Values estimated by a neural network (not calculations).

- CaAl2O4(210) surface (Pnma): ML-r2SCAN ionization potential 5.88 eV
- largely disordered IrTi on amorphous HfO2: ML-r2SCAN (remark: a learned potential made the glass) work of separation W_sep without relaxation 4.16 J m-2
- K8Ta7MoO23N (P4mm): ML-r2SCAN predicted bandgap 1.59 eV
- amorphous As56Al37Sc7 oxynitride with 35% N: ML-r2SCAN (remark: a learned potential made the glass) predicted bandgap with tail states 2.67 eV